Machine-learning estimates for materials that may not exist (not simulated directly):

## P4/nmm NdSF(001) on R-3c LaAlO3(10-14)
ML-r2SCAN+rVV10 with HSE06 band edges results
remark: 4f levels left out
conduction band offset of the film with respect to the substrate: -2.0 eV

## wolframite InNbO₄(010)/cubic GaAs(111)A interface, lattice match 2
ML-r2SCAN+rVV10 with HSE06 band edges results
conduction band offset of the film with respect to the substrate: 0.2 eV

## cubic TbNiSb(110)/perovskite GdGaO₃(100) interface
ML-r2SCAN+rVV10 with HSE06 band edges results
remark: 4f levels left out
conduction band offset of the film with respect to the substrate: -1.4 eV

## trigonal GaPO₄(0001)/rhombohedral YOF(0001) interface
ML-r2SCAN+rVV10 with HSE06 band edges results
conduction band offset of the film with respect to the substrate: -1.0 eV

## cubic InP(110)/rhombohedral Ba₃W₂O₉(112̄0) interface
ML-r2SCAN+rVV10 with HSE06 band edges results
conduction band offset of the film with respect to the substrate: -1.6 eV

## F-43m InP(100) on I41/amd ZrSiO4(110)
ML-r2SCAN+rVV10 with HSE06 band edges results
conduction band offset of the film with respect to the substrate: -0.9 eV

## trigonal HfS₂(0001)/fergusonite PrNbO₄(221̄) interface
ML-r2SCAN+rVV10 with HSE06 band edges results
remark: 4f levels left out
conduction band offset of the film with respect to the substrate: -2.5 eV

## tetragonal Si₃Ge(110) [diamond structure (100)]/tetragonal CuInS₂(101) interface
ML-r2SCAN+rVV10 with HSE06 band edges results
conduction band offset of the film with respect to the substrate: 0.2 eV

## P63/mmc AgCoO2(0001) on I41/amd HfSiO4(100)
ML-r2SCAN+rVV10 with HSE06 band edges results
conduction band offset of the film with respect to the substrate: -0.6 eV

## rhombohedral MgTiO₃(011̄2)/trigonal Pd₃P₂S₈(0001) interface
ML-r2SCAN+rVV10 with HSE06 band edges results
conduction band offset of the film with respect to the substrate: 2.6 eV

## rhombohedral TlBiS₂(0001)/hexagonal WSe₂(0001) interface
ML-r2SCAN+rVV10 with HSE06 band edges results
conduction band offset of the film with respect to the substrate: -0.2 eV

## monoclinic Bi₂O₃(010)/hexagonal MoTe₂(0001) interface, lattice match 2
ML-r2SCAN+rVV10 with HSE06 band edges results
conduction band offset of the film with respect to the substrate: 1.2 eV

## Fd-3m ZnRh2O4(100) on Cmc21 Zn2PN3(100)
ML-r2SCAN+rVV10 with HSE06 band edges results
conduction band offset of the film with respect to the substrate: -1.6 eV

## R-3 ZnSnF6(01-12) on Pmn21 Cu2HgSiSe4(110)
ML-r2SCAN+rVV10 with HSE06 band edges results
conduction band offset of the film with respect to the substrate: -0.2 eV

## rhombohedral Ge₄As₂Te₇(0001)/rhombohedral Ca₂AsI(0001) interface, lattice match 2
ML-r2SCAN+rVV10 with HSE06 band edges results
conduction band offset of the film with respect to the substrate: -1.3 eV

## antifluorite Mg₂Si(110)/cubic InP(110) interface
ML-r2SCAN+rVV10 with HSE06 band edges results
conduction band offset of the film with respect to the substrate: -0.1 eV

## P42/mnm MgH2(110) on F-43m BAs(110)
ML-r2SCAN+rVV10 with HSE06 band edges results
conduction band offset of the film with respect to the substrate: 0.1 eV

## Fm-3m LiBr(110) on Fm-3m AgCl(111)
ML-r2SCAN+rVV10 with HSE06 band edges results
conduction band offset of the film with respect to the substrate: 3.1 eV

## cubic CaSe(100)/trigonal ZrSe₂(0001) interface
ML-r2SCAN+rVV10 with HSE06 band edges results
conduction band offset of the film with respect to the substrate: 2.5 eV

## cubic Na₂S(111)/orthorhombic MoO₃(100) interface
ML-r2SCAN+rVV10 with HSE06 band edges results
conduction band offset of the film with respect to the substrate: 2.6 eV

## Fm-3m KF(100) on R-3m RbLuO2(0001)
ML-r2SCAN+rVV10 with HSE06 band edges results
conduction band offset of the film with respect to the substrate: -2.2 eV

## cubic GaP(110)/cubic HfO₂(110) interface, lattice match 3
ML-r2SCAN+rVV10 with HSE06 band edges results
conduction band offset of the film with respect to the substrate: -0.2 eV

## monoclinic Ga₂O₃(100)/tetragonal BaHfN₂(001) interface
ML-r2SCAN+rVV10 with HSE06 band edges results
conduction band offset of the film with respect to the substrate: -1.0 eV

## cubic AgCl(100)/trigonal BeF₂(101̄1) interface
ML-r2SCAN+rVV10 with HSE06 band edges results
conduction band offset of the film with respect to the substrate: -3.2 eV

## trigonal CuScS₂(112̄0)/rhombohedral CrGeTe₃(0001) interface
ML-r2SCAN+rVV10 with HSE06 band edges results
conduction band offset of the film with respect to the substrate: 1.1 eV

## trigonal CaI₂(0001)/tetragonal CuGaSe₂(110) interface, lattice match 2
ML-r2SCAN+rVV10 with HSE06 band edges results
conduction band offset of the film with respect to the substrate: 1.6 eV

## monoclinic Sr₂B₂O₅(001)/cubic AlP(110) interface
ML-r2SCAN+rVV10 with HSE06 band edges results
conduction band offset of the film with respect to the substrate: 0.8 eV

## rhombohedral NaTlO₂(101̄4)/orthorhombic CaBr₂(110) interface
ML-r2SCAN+rVV10 with HSE06 band edges results
conduction band offset of the film with respect to the substrate: -3.6 eV

## hexagonal AgCoO₂(0001)/tetragonal AuI(001) interface
ML-r2SCAN+rVV10 with HSE06 band edges results
conduction band offset of the film with respect to the substrate: 0.5 eV

## R-3c InBO3(10-11) on R-3m Sr3P2O8(0001)
ML-r2SCAN+rVV10 with HSE06 band edges results
conduction band offset of the film with respect to the substrate: -3.6 eV

## rock-salt NaH(100)/cubic PbS(110) interface
ML-r2SCAN+rVV10 with HSE06 band edges results
conduction band offset of the film with respect to the substrate: 2.9 eV

## rhombohedral LiNbO₃(112̄0)/rhombohedral RbErO₂(101̄4) interface
ML-r2SCAN+rVV10 with HSE06 band edges results
remark: 4f levels left out
conduction band offset of the film with respect to the substrate: -1.7 eV